According to ML-r²SCAN, one gallium and one nickel atom with their lattice sites swapped in Ga2Hf6Ni (space group P-62m) (charge: 0) has an E_f (close antisite pair) of 1.23 eV.

At the ML-r²SCAN level, Nb and W on each other's sites in TaNb14W (space group Cmmm) (charge: 0) shows an E_f (close antisite pair) of -0.09 eV.

According to ML-r2SCAN+U, one zinc and one germanium atom with their lattice sites swapped in CaGeO4Zn (space group Pnma) (charge: 0) has an E_f (close antisite pair) of 2.24 eV.

At the ML-r²SCAN level, one yttrium and one cobalt atom with their lattice sites swapped in Co7Y (space group Im-3m) (charge: 0) shows an E_f (close antisite pair) of 2.08 eV.